Properties predicted by machine learning for materials that may not exist (not calculations)

Ca2Cu4AgBi3 [P-4m2] by ML-r²SCAN => free-carrier plasma frequency 3.64 eV
Cd2I3Br [C2/m] by ML-HSE06 => estimated band gap Eg 3.29 eV
bilayer of CeCI by ML-r2SCAN+rVV10 (remark: this method failed a lab check) => ideal work of separation 0.255 J m⁻²
Li7TaO6 [P1] by ML-r²SCAN => r2SCAN electronic dielectric constant 3.21
LaC2/ZnSe(001) Schottky junction by ML-r²SCAN => interface energy E_int -1.16 J m⁻²
B2O3(01−11)/Au(001) interface by ML-r2SCAN+rVV10 with HSE06 band edges => Schottky barrier Φn 3.67 eV
ThHfN2 [R-3m] by ML-HSE06 => estimated band gap Eg 0.00 eV
Ca5Ge3/Si(111) Schottky junction, with Ba segregation by ML-r2SCAN with HSE06 band edges (remark: this method failed a lab check) => Schottky barrier Φn 0.62 eV
Al3In3Fe6Cu3Hg2Pt2 [P-1] by ML-HSE06 => estimated band gap Eg 0.00 eV
PdCoO2(0001) on BaSnO3(100) by ML-r2SCAN+rVV10 with HSE06 band edges (remark: this method failed a lab check) => Schottky barrier Φn -0.13 eV
Fe4In2O9 (0001) surface [P-3c1] by ML-r²SCAN => IP 5.14 eV
InIr2S4 [Fd-3m], (110) surface by ML-r2SCAN+rVV10 => workfunction 4.95 eV
Fe7InSe8 [P-4] by ML-r²SCAN => E_f -0.38 eV atom⁻¹
Y3Rh9Sr3Si2 [Cmcm] by ML-r²SCAN => E_f -0.74 eV atom⁻¹
Si/Si0.625Ge0.3125Sn0.0625 on Si(001) by ML-HSE06 + SOC (remark: this method failed a lab check) => valence band offset of Si with respect to Si0.625Ge0.3125Sn0.0625 -0.55 eV
strontium tungstate (SrWO4) [I41/a], (101) surface by ML-r²SCAN => specific surface energy 0.68 J m⁻²